Estimated by a model fitted to DFT

surrogate r²SCAN+rVV10 predicts that ErMg(111) on Sr₃P₂O₈(0001) (remark: this method failed a lab check: work of separation) has a work of separation of 1.51 J/m².
surrogate r²SCAN+rVV10 predicts that MgPd(110) on NbIr(101) has a work of separation of 3 J/m².
surrogate r²SCAN+rVV10 gives the Hf(0001)/PbWO₄(001) interface (remark: this method failed a lab check: a work of adhesion's change between two substrates) a work of separation of 2.6 J/m².
surrogate r²SCAN+rVV10 gives Fm-3m NbN(100) on Cmce BaSiN2(010) (remark: this method failed a lab check: work of separation) a work of separation of 0.55 J/m².